Surrogate-model predictions

Crystal, Functional, Remark, Work of separation [J/m²]
La(111) on NbC(110) (rock salt structure), ML-estimated r2SCAN+rVV10, "this method has passed no lab check, and failed one on pairs that react", 3.84
bcc K(100) covered by tetragonal ZrAl3(001), ML-estimated r2SCAN+rVV10, -, 0.88
β-TeO3(12-32) covered by cubic TaN(100), ML-estimated r2SCAN+rVV10, this method failed a lab check: work of separation, 5.27
hexagonal Pt2B(0001) covered by orthorhombic YSi(010), ML-estimated r2SCAN+rVV10, -, 3.23
cubic FeRh(110) covered by cubic Mo3Ge(100), ML-estimated r2SCAN+rVV10, -, 4
I4/mmm HfH2(101) on Pnma GeSe(100), ML-estimated r2SCAN+rVV10, this method failed a lab check: work of separation, 1.22
trigonal TiSe2(0001) covered by B2 ErMg(111), ML-estimated r2SCAN+rVV10, -, 2.48
orthorhombic TaNi3(010) covered by cubic LaMg2(110), ML-estimated r2SCAN+rVV10, -, 3.59
film of Tl(0001) on LaGaO3(010) (orthorhombic perovskite structure), ML-estimated r2SCAN+rVV10, this method failed a lab check: a work of adhesion's change between two substrates, 1.33
I4/mmm Mn3Ga(001) on Ibam SiS2(110), ML-estimated r2SCAN+rVV10, this method failed a lab check: work of separation, 1.19
L12 NbRh3(111) covered by B2 ErMg(110), ML-estimated r2SCAN+rVV10, -, 3.74
film of Pt(001) on Co-terminated CoSi(111) (FeSi structure), ML-estimated r2SCAN+rVV10, "this method has passed no lab check, and failed one on pairs that react", 4.26
orthorhombic GeSe(100) covered by antiperovskite Ti3InN(111), ML-estimated r2SCAN+rVV10, this method failed a lab check: work of separation, 1.92
hexagonal AlB2(10-11) covered by fcc Au(100), ML-estimated r2SCAN+rVV10, -, 2.42
I4/mmm Gd2BiO2(001) on P-6m2 ZrTe(10-10), ML-estimated r2SCAN+rVV10, -, 2.06
film of Au(001) on Mo2C(110) (ζ-Fe2N structure), ML-estimated r2SCAN+rVV10, "this method has passed no lab check, and failed one on pairs that react", 3.32
tetragonal Cu2WS4(001) covered by defect chalcopyrite ZnAl2Te4(100), ML-estimated r2SCAN+rVV10, -, 0.15
α-SnWO4(010) covered by cubic ZrO2(110), ML-estimated r2SCAN+rVV10, -, 1.34
Fd-3m HfW2(100) on F-43m GaP(100), ML-estimated r2SCAN+rVV10, this method failed a lab check: work of separation, 4.58
cubic Yb(110) covered by bcc Na(110), ML-estimated r2SCAN+rVV10, -, 0.75
Pm-3m LuPd(100) on Fm-3m ZrN(100), ML-estimated r2SCAN+rVV10, -, 3.25
sulvanite-type Cu3TaTe4(100) covered by bcc Nb(110), ML-estimated r2SCAN+rVV10, this method failed a lab check: work of separation, 1.56
orthorhombic Pb3O4(100) covered by tetragonal BaHI(001), ML-estimated r2SCAN+rVV10, -, 0.29
monoclinic Ga2Se3(010) covered by orthorhombic V2B3(010), ML-estimated r2SCAN+rVV10, this method failed a lab check: work of separation, 2.2
cubic ZnFe2O4(110) covered by bcc V(110), ML-estimated r2SCAN+rVV10, this method failed a lab check: work of separation, 3.71
hexagonal Ni3N(0001) covered by anti-ThCr2Si2-type Gd2BiO2(101), ML-estimated r2SCAN+rVV10, -, 1.96
tetragonal CdZnTe2(001) [zincblende (100)] covered by orthorhombic ZrPtGe(100), ML-estimated r2SCAN+rVV10, this method failed a lab check: work of separation, 2.02
monoclinic Nb6C5(11-1) covered by tetragonal MnIr(112), ML-estimated r2SCAN+rVV10, -, 3.85
monoclinic ScTaO4(010) covered by tetragonal Ta2Si(101), ML-estimated r2SCAN+rVV10, this method failed a lab check: work of separation, 1.4
Cmcm YSi(010) on I4/mcm Fe2B(211), ML-estimated r2SCAN+rVV10, -, 2.37
orthorhombic AlInN2(110) [wurtzite (10-10)] covered by monoclinic HgCdO2(100), ML-estimated r2SCAN+rVV10, -, 1.48
film of W(110) on Si-terminated W5Si3(110) (W5Si3 structure), ML-estimated r2SCAN+rVV10, "this method has passed no lab check, and failed one on pairs that react", 4.23